Estimates for ideal, clean interfaces

| Formula | Method | Work of separation [J/m^2] |
|---|---|---|
| P-6m2 WC(10-10) on I4/mcm Ta2Ni(101) | ML-predicted r2SCAN+rVV10 | 5.4 |